Learned estimates of DFT results for possibly hypothetical materials.

Q: What does ML-r²SCAN give for Ca2Cu3Si6Ag27Pt3 (Pnma, orthorhombic)?
A: The CIELAB lightness L* is 83.2.

Q: What does ML-r2SCAN+rVV10 give for Pt3Y20Se16S (C2/m, monoclinic)?
A: The CIELAB lightness L* is 61.3.

Task: estimate the ML-r2SCAN+U result for PtSn2Ni4CrO12 (I-4, tetragonal).
Answer: CIELAB lightness L* 47.1

Task: estimate the ML-r²SCAN result for SePt2In4 (R-3m, rhombohedral).
Answer: CIELAB lightness L* 75.7